crystal  space group  method  plasma frequency [eV]
Yb2Y2ZnAg  R3m  ML-r²SCAN  2.26
Sn4AlAg3Sr2  P4/mmm  ML-r²SCAN  4.49
Ga2RhMgSc4  R-3m  ML-r²SCAN  2.88
CrCdY2C  P4/mmm  ML-r²SCAN  2.83